Surrogate-model predictions

Pm-3m LaZn(110) on P63/mmc Ho(10-11) was studied in ML-r2SCAN+rVV10, where its interface separation energy equals 2.07 J m-2.
Fm$\bar{3}$m NaCl(100) with a Pa$\bar{3}$ CuS$_2$(100) overlayer was studied in ML-r2SCAN+rVV10 (remark: this method failed a lab check: work of separation), where its interface separation energy equals 0.35 J m-2.
Within ML-r2SCAN+rVV10, I4/mcm W$_2$B(001) with a Pm$\bar{3}$m TmAu(100) overlayer is found to have an interface separation energy of 3.83 J m-2.
a W(110)/spinel-type MgAl$_2$O$_4$(001) stack was studied in ML-r2SCAN+rVV10 (remark: this method failed a lab check: a work of adhesion's change between two substrates), where its work of interfacial separation per unit area equals 1.15 J m-2.
P6$_3$/mmc Al$_5$C$_3$N(0001) with a F$\bar{4}$3m ZnSe(110) overlayer was studied in ML-r2SCAN+rVV10, where its interface separation energy equals 0.41 J m-2.
K(110) on LiCl(001) (rock salt structure) was studied in ML-r2SCAN+rVV10 (remark: this method failed a lab check: a work of adhesion's change between two substrates), where its work of interfacial separation per unit area equals 0.33 J m-2.
Within ML-r2SCAN+rVV10, F$\bar{4}$3m ZnTe(110) with a Cmcm BaPd(010) overlayer (remark: this method failed a lab check: work of separation) is found to have an interface separation energy of 0.81 J m-2.
Within ML-r2SCAN+rVV10, P6222 TaGe2(10-10) on I4/mmm NbGa3(101) is found to have an interface separation energy of 3 J m-2.
Fddd RuAl2(001) on P-3m1 AgScSe2(10-12) was studied in ML-r2SCAN+rVV10, where its interface separation energy equals 1.39 J m-2.
Pna2$_1$ MgSiN$_2$(010) with a Cmc2$_1$ Si$_2$N$_2$O(100) overlayer was studied in ML-r2SCAN+rVV10, where its interface separation energy equals 3.41 J m-2.
Within ML-r2SCAN+rVV10, P6$_3$mc BeO(10$\bar{1}$0) with an I4$_1$/amd HfSiO$_4$(101) overlayer is found to have an interface separation energy of 1.06 J m-2.
F$\bar{4}$3m CuBr(100) with an Im$\bar{3}$m Fe(100) overlayer was studied in ML-r2SCAN+rVV10 (remark: this method failed a lab check: work of separation), where its interface separation energy equals 1.37 J m-2.
Within ML-r2SCAN+rVV10, Fm-3m TbTe(100) on Fd-3m C(111) (remark: this method failed a lab check: work of separation) is found to have an interface separation energy of 2.97 J m-2.
Within ML-r2SCAN+rVV10, Pm$\bar{3}$m VIr$_3$(100) with a Fm$\bar{3}$m HfC(100) overlayer is found to have an interface separation energy of 4.04 J m-2.
Within ML-r2SCAN+rVV10, F$\bar{4}$3m DyNiSb(110) with a Fd$\bar{3}$m PrMg$_2$(110) overlayer (remark: this method failed a lab check: work of separation) is found to have an interface separation energy of 2.13 J m-2.
Within ML-r2SCAN+rVV10, R$\bar{3}$m Bi$_2$Te$_3$(0001) with a Fm$\bar{3}$m Al(111) overlayer (remark: this method failed a lab check: work of separation) is found to have an interface separation energy of 0.49 J m-2.
Pm$\bar{3}$m ThRh$_3$(111) with a Pm$\bar{3}$m LaB$_6$(111) overlayer was studied in ML-r2SCAN+rVV10, where its interface separation energy equals 4.16 J m-2.
Within ML-r2SCAN+rVV10, P4/nmm LaOF(001) with a Pm$\bar{3}$m Ni$_3$Ge(100) overlayer (remark: this method failed a lab check: work of separation) is found to have an interface separation energy of 1.11 J m-2.
P2$_1$/m Pt$_6$Si$_5$(001) with a P6/mmm FeSn(0001) overlayer was studied in ML-r2SCAN+rVV10, where its interface separation energy equals 3.13 J m-2.
Within ML-r2SCAN+rVV10, Pmn2$_1$ Te$_2$SO$_7$(010) with a Fm$\bar{3}$m TaN(100) overlayer (remark: this method failed a lab check: work of separation) is found to have an interface separation energy of 0.97 J m-2.
Within ML-r2SCAN+rVV10, I4/m Nb5Te4(110) on P63/mmc Cd(10-11) is found to have an interface separation energy of 0.89 J m-2.
I4/mmm Ca$_4$As$_2$O(101) with a Pnma ZrGe(001) overlayer was studied in ML-r2SCAN+rVV10 (remark: this method failed a lab check: work of separation), where its interface separation energy equals 1.31 J m-2.
Pmmn Cu$_3$Al(100) with a P4/mmm MnPt(110) overlayer was studied in ML-r2SCAN+rVV10, where its interface separation energy equals 3.38 J m-2.
Within ML-r2SCAN+rVV10, P2$_1$3 PtAl(100) with a Pnma NiSi(011) overlayer is found to have an interface separation energy of 2.58 J m-2.